Estimates for ideal, clean interfaces

{"formula": "Pm-3m SrTiO3(100) on P-43m Cu3TaSe4(100)", "xc": "ML-predicted r²SCAN+rVV10", "work of separation [J m-2]": 0.98}